Rough figures, taken from calculations and perturbed at random.

[approximate r2SCAN] The metastable (0/−) thermodynamic transition level above the valence band edge for the V$_{Al}$-V$_{O}$ associate in rhombohedral LaAlO$_{3}$ (R$\bar{3}$c, No. 167) is about 0.28 eV.
Approximate r2SCAN metastable (0/−) thermodynamic transition level above the valence band edge for the F$_{O}$-Si$_{Zr}$ associate in monoclinic ZrO$_{2}$ (P2$_{1}$/c, No. 14): about 4.1 eV.
Q: What is the approximate r2SCAN metastable (+/0) thermodynamic transition level above the valence band edge for a vacancy of F next to interstitial H in CaF2 (Fm-3m) (remark: the atom fills the vacancy)? A: about 2.8 eV.
For reference, the approximate HSE06 metastable (+/0) thermodynamic transition level above the valence band edge for the C$_{O}$-Cu$_{i}$ associate in baddeleyite-type HfO$_{2}$ (remark: a level of C_O–Cu_i may be missing) is 2.81 eV.
In the case of Ca on Zr's site next to Ta on Zr's site in monoclinic ZrO2 (P21/c), the metastable (0/−) thermodynamic transition level above the valence band edge from approximate HSE06 is 0.5 eV.
Using approximate HSE06, we find that the metastable (0/−) thermodynamic transition level above the valence band edge for the La$_{Zr}$-N$_{O}$ associate in m-ZrO$_{2}$ is 2.19 eV.
Entry for the V$_{S}$-V$_{S}$ associate in zinc-blende ZnS (F$\bar{4}$3m, No. 216): approximate HSE06 metastable (0/−) thermodynamic transition level above the valence band edge = 2.85 eV.
[approximate HSE06] The metastable (+/0) thermodynamic transition level above the valence band edge for the Sn$_{Al}$ defect in alpha-Al$_{2}$O$_{3}$ is 5.6 eV.
Our approximate r2SCAN estimate of the metastable (4+/3+) thermodynamic transition level above the valence band edge for C on O's site next to Sn on Hf's site in monoclinic HfO2 (P21/c) is 1.6 eV.
For reference, the approximate HSE06 metastable (+/0) thermodynamic transition level above the valence band edge for the Hf$_{In}$-V$_{Zn}$ associate in InGaZnO$_{4}$ (P2/m, No. 10, an ordered alloy) (remark: the host may rearrange around Hf_In–v_Zn(+1)) is about 0.89 eV.
